Q: What does ML-r2SCAN meta-GGA give for Sn2CdGeS4 (I-42m)?
A: The Θ_D is 194 K.

Task: estimate the ML-r2SCAN meta-GGA result for Hf10Si7 (P-31m, No. 162).
Answer: Θ_D 371 K

Q: What does ML-r²SCAN+U give for Ra4Co3O10 (P21/c, No. 14)?
A: The Θ_D is 303 K.

Task: estimate the ML-r2SCAN meta-GGA result for Y9Ga3C2 (P-3m1, No. 164).
Answer: Θ_D 352 K

Task: estimate the ML-r²SCAN+rVV10 result for Mg2YScTe5 (Cmc21).
Answer: Θ_D 197 K

Task: estimate the ML-r²SCAN+U result for Sr6Ni5O15 (R32, No. 155).
Answer: Θ_D 464 K

Task: estimate the ML-r2SCAN meta-GGA result for ordered Mo3Al0.75Ga0.25 (P4/mmm, No. 123).
Answer: Θ_D 482 K

Task: estimate the ML-r2SCAN meta-GGA result for CaRh3Be2 (P6/mmm, No. 191).
Answer: Θ_D 408 K

Q: What does ML-r2SCAN meta-GGA give for Ba2Cu5Pt2Rh3 (C2/m, No. 12)?
A: The Θ_D is 261 K.

Task: estimate the ML-r2SCAN meta-GGA result for Y3Ag4Ga2 (C2/m, No. 12).
Answer: Θ_D 259 K

Task: estimate the ML-r2SCAN meta-GGA result for MnAu4Al2 (I4/mmm, No. 139).
Answer: Θ_D 213 K

Task: estimate the ML-r²SCAN+U result for Ni3Cd2Cr(AsO4)6 (P1, No. 1).
Answer: Θ_D 422 K

Task: estimate the ML-r2SCAN meta-GGA result for Ca3ZnBi (Fmm2).
Answer: Θ_D 226 K

Task: estimate the ML-r²SCAN+rVV10 result for Ga2S3 (P61, No. 169).
Answer: Θ_D 317 K

Q: What does ML-r²SCAN+rVV10 give for SbP2S6 (P1, No. 1)?
A: The Θ_D is 220 K.

Task: estimate the ML-r²SCAN+U result for BaNi(PO4)2 (P-3).
Answer: Θ_D 497 K